Surrogate-model predictions for possibly hypothetical materials.

crystal  symmetry  system  method  remark  result
MoC2  P6_3/mmc  -  ML-r²SCAN  -  bulk modulus B_0 352 GPa
LuN  Fm-3m  V_Lu migration, ion charge: 3, path: the easiest  ML-HSE06 on a learned potential's paths  -  activation barrier for hopping 3.32 eV
TiTeO2  P2/c  -  ML-r2SCAN+U  -  shear modulus G 35.2 GPa
crystalline Ta3LuN4/amorphous Al2O3 interface, interfacial oxygen 4.5 nm⁻²  -  -  ML-r²SCAN  a learned potential made the glass  W_sep (unrelaxed) 4.33 J/m²
ScAsTe  P4/nmm  V_Te (q = 0), Te-rich conditions  ML-r²SCAN  -  defect formation energy 0.99 eV
Mg(0001)/1L-h-BN  -  -  ML-r2SCAN+rVV10  -  W_ad (unrelaxed) 0.19 J/m²
Fe(110) on TiAl-ended Ti3AlN(001) (antiperovskite structure)  -  -  ML-r2SCAN+rVV10  this method failed a lab check  ideal work of separation (W_sep) 3.67 J/m²
orthorhombic SrSnO3(010)/cubic ZnGa2O4(100) heterojunction  -  -  ML-r2SCAN+rVV10 with HSE06 band edges  -  hole barrier from SrSnO3 into ZnGa2O4 0.99 eV
MgAg2GeO4 (110)  Pc  -  ML-r²SCAN  -  E_surf 0.84 J/m²
Mo2V3B6 (131)  Cmmm  -  an ML model of the study of adsorption in HSE06 (starting from r2SCAN+rVV10's structures)  -  O adsorption energy (HSE06) -1.38 eV
amorphous 33.1Al2O3-49.6SiO2-17.3Sc2O3 (mol%)  -  -  ML-r²SCAN  a learned potential made the glass  energy of formation per atom -3.18 eV/atom
monoclinic Ta2O5(100)/tetragonal LaOF(100) heterojunction  -  -  ML-r2SCAN+rVV10 with HSE06 band edges  -  hole barrier from Ta2O5 into LaOF -0.75 eV
W4V2O17  P2/m  Vac_O  ML-DD-RSH-CAM  further charges may be stable  charge-state transition level (+1/0) referenced to the VBM 3.26 eV
Hg0.3125Mg0.6875S0.0625Se0.9375/In0.625Al0.375P interface grown on GaAs(001)  -  -  ML-HSE06 + SOC  this method failed a lab check  electron barrier from Hg0.3125Mg0.6875S0.0625Se0.9375 into In0.625Al0.375P 0.72 eV
PaAsO4  C2/m  -  ML-r2SCAN+rVV10  -  estimated electronic band gap 2.73 eV
Al2Bi2KCs  P3m1  -  ML-r2SCAN+rVV10  -  formation energy per atom -0.32 eV/atom
BiLaO2Se  Amm2  -  ML-GW (G₀W₀@r2SCAN)  -  estimated electronic band gap 2.78 eV
Ag2InAsS4  Cc  -  ML-r²SCAN  -  electron effective mass m* 0.58 m_e
TcTaRb2O6  P-1  -  ML-r²SCAN  -  total (electronic + ionic) dielectric constant 40.1
amorphous ZnO on Ge  -  -  ML-r2SCAN with hybrid band edges, after melting in r2SCAN  this method failed a lab check  electron tunneling barrier 0.05 eV
Ba4Zn3Ge20  Pm-3n  neutral Zn vacancy, Zn-rich  ML-r²SCAN  -  defect formation energy 0.86 eV
interface between MoNi4 and GaN(0001)  -  -  ML-r2SCAN with HSE06 band edges  this method failed a lab check  electron barrier height 1.17 eV
Nb3B2  P4/mbm  -  ML-r²SCAN  -  bulk modulus B_0 249 GPa
amorphous Si0.55Ti0.37Sc0.08O1.425N0.356  -  -  ML-r²SCAN  a learned potential made the glass  energy of formation per atom -2.58 eV/atom